Approximate values from a learned model for materials that may not exist:

With ML-DFT-r2SCAN, we obtain for SrZnF4 (I41/a) a static permittivity of 11.1.
Calculations on Sr3GaN3 (P63/m) with ML-DFT-r2SCAN yield a static permittivity of 14.0.
With ML-r²SCANh, we obtain for TlBaGeTaO6 (R3m) a static permittivity of 41.0.
With ML-r²SCAN+U and HSE06, we obtain for Y2MnGeO6 (P21/c) a static permittivity of 17.4.